Estimates for ideal, clean interfaces

## Ag2F (10-10) (P-3m1) covered by Fe (111) (Im-3m)
ML-r²SCAN+rVV10 results
work of interfacial separation: 2.23 J/m2